Neural-network predictions for known or invented materials:

Task: estimate the ML-r²SCAN result for SrAu2O4 in I4_1/a, tetragonal.
Answer: direction-averaged coefficient of linear thermal expansion (CLTE) at 300 K 8.3 ppm/K

Task: estimate the ML-r2SCAN with HSE06 band edges result for Na incorporated on the Hg sublattice (Na(Hg)) in Cu2HgGeSeS3 in Cm, monoclinic (growth conditions most conducive to defect formation) (remark: further charges may be stable).
Answer: defect formation energy at mid-gap 0.52 eV

Q: What does ML-PBEsol with spin–orbit coupling give for NiIr in Pm-3m?
A: The electrical resistivity at 300 K is 13.2 micro-ohm cm.

Q: What does ML-r²SCAN give for a GaMo electrode on Al2O3 (remark: a learned potential made the glass)?
A: The work of separation W_sep without relaxation is 0.71 J/m2.